Properties predicted by machine learning for real and hypothetical materials (not simulated directly).

compound  space group  system  theory  remark  result
Fm-3m NaF(100) on I-42d CuGaS2(110)  -  -  ML-r2SCAN+rVV10 with HSE06 band edges  -  conduction-band edge of NaF above that of CuGaS2 2.51 eV
cubic TiGaPtAuSe4  P-43m  calculated at 300 K  ML-r2SCAN  -  median mean free path Λ of thermal energy carriers 6.4 nm
YPd4Ti2Cr  R-3m  -  ML-r2SCAN  -  imaginary part of the interband dielectric function at 2 eV 17.4
SrLaMgTaO6  Pc  Co on Mg's site, in the growth that favours it most  ML-r2SCAN with HSE06 band edges  further charges may be stable  energy of formation for net charge 0 with the electron chemical potential at the VBM 0.12 eV
Sc3LaSe4  P2/c  -  ML-r2SCAN+rVV10  -  C13 70 GPa
trigonal Sr11Sn3Ir3Rh3  P-3m1  -  ML-r2SCAN  -  ρλ 40.5 ×10⁻¹⁶ Ω m²
Ba5CaO6  C2/m  -  ML-r2SCAN  -  C66 37.4 GPa
tetragonal TlAg7Al8S16  I-4  -  ML-r2SCAN+rVV10 and r2SCAN  -  magnitude of the hydrostatic piezoelectric coefficient dh 0.00 pC/N
N14H20O2  P-1  -  ML-r2SCAN+rVV10  -  volume 7.87 Å³/atom
rhombohedral ordered LaSn0.25Ge0.75F7  R3  -  ML-r2SCAN  -  cohesive energy of the solid 5.00 eV/atom
In2Fe3Cu3  P4/mmm  -  ML-r2SCAN  -  vF,rms 5.28 ×10⁵ m/s
Cs2PdRh3F12  R-3m  -  ML-r2SCAN+U  -  estimated Eg (with SOC) 0.04 eV